Machine-learning estimates, not calculations

cubic Dy<sub>2</sub>O<sub>3</sub> (110)/tetragonal Ga<sub>2</sub>AsP (112) [zincblende (110)] stack; ML-estimated r2SCAN+rVV10; work of separation 1.4 J/m²
orthorhombic TiSi (110)/pyrochlore Ca<sub>2</sub>Nb<sub>2</sub>O<sub>7</sub> (110) stack; ML-estimated r2SCAN+rVV10 (remark: this method failed a lab check: work of separation); work of separation 1.08 J/m²
cubic ScPt<sub>3</sub> (110)/tetragonal V<sub>3</sub>B<sub>2</sub> (100) stack; ML-estimated r2SCAN+rVV10; work of separation 5.39 J/m²
β′-TaRu (101)/orthorhombic BeSiN<sub>2</sub> (010) stack; ML-estimated r2SCAN+rVV10 (remark: this method failed a lab check: work of separation); work of separation 2.74 J/m²
I4/mcm Ba3SiO5(001) on I222 Ag2BaSnSe4(001); ML-estimated r2SCAN+rVV10; work of separation 0.92 J/m²
hexagonal Hf (0001)/tetragonal SnO<sub>2</sub> (100) stack; ML-estimated r2SCAN+rVV10 (remark: this method failed a lab check: work of separation); work of separation 5.62 J/m²
MAX-phase V<sub>2</sub>GaC (10-10)/tetragonal Hf<sub>2</sub>Si (101) stack; ML-estimated r2SCAN+rVV10; work of separation 2.41 J/m²
P-4m2 CdZnTe2(001) [zincblende (100)] on F-43m CdTe(110); ML-estimated r2SCAN+rVV10; work of separation 0.37 J/m²
orthorhombic Ni<sub>3</sub>B (001)/hexagonal ZnO (10-10) stack; ML-estimated r2SCAN+rVV10 (remark: this method failed a lab check: work of separation); work of separation 2.85 J/m²
cubic CdS (110)/orthorhombic V<sub>2</sub>MoO<sub>8</sub> (010) stack; ML-estimated r2SCAN+rVV10; work of separation 0.69 J/m²
cubic CoSi<sub>2</sub> (110)/tetragonal Mo<sub>2</sub>B (101) stack; ML-estimated r2SCAN+rVV10; work of separation 4.29 J/m²
anti-ThCr2Si2-type Gd<sub>2</sub>BiO<sub>2</sub> (101)/monoclinic HfS<sub>3</sub> (001) stack; ML-estimated r2SCAN+rVV10 (remark: this method failed a lab check: work of separation); work of separation 1.02 J/m²
tetragonal Ta<sub>2</sub>Si (211)/rhombohedral B<sub>6</sub>As (10-11) stack; ML-estimated r2SCAN+rVV10 (remark: this method failed a lab check: work of separation); work of separation 3.48 J/m²
tetragonal Hf<sub>3</sub>Ge<sub>2</sub> (110)/cubic SrPd<sub>2</sub> (111) stack; ML-estimated r2SCAN+rVV10; work of separation 2.8 J/m²
bcc Mo (100)/A15 Nb<sub>3</sub>Au (110) stack; ML-estimated r2SCAN+rVV10; work of separation 4.84 J/m²
cubic Ge (100)/cubic K<sub>2</sub>O (111) stack; ML-estimated r2SCAN+rVV10; work of separation 0.52 J/m²
Pm-3m CoAl(110) on R3m InSe(0001); ML-estimated r2SCAN+rVV10 (remark: this method failed a lab check: work of separation); work of separation 0.8 J/m²
R-3 MgPdF6(11-20) on P63mc BeO(10-10); ML-estimated r2SCAN+rVV10; work of separation 0.55 J/m²
monoclinic ZrSe<sub>3</sub> (101)/orthorhombic LaGaO<sub>3</sub> (100) stack; ML-estimated r2SCAN+rVV10; work of separation 0.57 J/m²
Cmc21 SrBi2Ta2O9(100) on Pm-3m TlBr(100); ML-estimated r2SCAN+rVV10; work of separation 0.4 J/m²
Fm-3m CoSi2(111) on P-3m1 TiSe2(0001); ML-estimated r2SCAN+rVV10; work of separation 0.5 J/m²
I4/mmm ZrH2(101) on P-421c Pd4S(100); ML-estimated r2SCAN+rVV10; work of separation 3.1 J/m²
antifluorite Ir<sub>2</sub>P (100)/tetragonal Cu<sub>2</sub>CdGeSe<sub>4</sub> (001) stack; ML-estimated r2SCAN+rVV10 (remark: this method failed a lab check: work of separation); work of separation 2.06 J/m²
hexagonal TiB<sub>2</sub> (0001)/rhombohedral InF<sub>3</sub> (0001) stack; ML-estimated r2SCAN+rVV10 (remark: this method failed a lab check: work of separation); work of separation 5.13 J/m²
cubic RuAl (100)/hexagonal WC (10-11) stack; ML-estimated r2SCAN+rVV10; work of separation 5.84 J/m²
tetragonal CoSn<sub>2</sub> (101)/β-Ta<sub>2</sub>N (10-10) stack; ML-estimated r2SCAN+rVV10; work of separation 2.67 J/m²
AlB2-type ThNi<sub>2</sub> (0001)/trigonal Co<sub>2</sub>AlSi<sub>2</sub> (0001) stack; ML-estimated r2SCAN+rVV10; work of separation 5.02 J/m²
rock-salt NdS (100)/tetragonal Ti<sub>4</sub>O<sub>5</sub> (100) stack; ML-estimated r2SCAN+rVV10; work of separation 1.69 J/m²
cubic FeCo (110)/monoclinic As<sub>2</sub>S<sub>3</sub> (010) stack; ML-estimated r2SCAN+rVV10 (remark: this method failed a lab check: work of separation); work of separation 2.28 J/m²
P21212 Pd7Se4(010) on P-3m1 Ni2In3(01-11); ML-estimated r2SCAN+rVV10; work of separation 2.15 J/m²
orthorhombic SrZnO<sub>2</sub> (001)/orthorhombic LaYO<sub>3</sub> (110) stack; ML-estimated r2SCAN+rVV10; work of separation 1.47 J/m²
orthorhombic CrB (021)/orthorhombic FeAl<sub>3</sub>Si<sub>2</sub> (100) stack; ML-estimated r2SCAN+rVV10; work of separation 4.44 J/m²